Approximate values from a learned model for possibly hypothetical materials.

Crystal	Space group	Functional	Result
CdMn$_{7}$In$_{16}$O$_{32}$	Cm, No. 8	ML-r2SCAN+U and HSE06	ionic permittivity 7.2
Y$_{12}$Al$_{9}$As$_{12}$Pd$_{23}$	C2/m, No. 12	ML-r²SCAN	absorption of a small sphere in water (400 to 700 nm) 16.0 μm²/μm³
KBaScWO6	F-43m	ML-r2SCAN+rVV10	mean sound speed 4.42 km/s
Ti$_{5}$Co$_{2}$ZnF$_{5}$	P4/mmm, No. 123	ML-GGA-PBEsol	magnetisation 0.025 T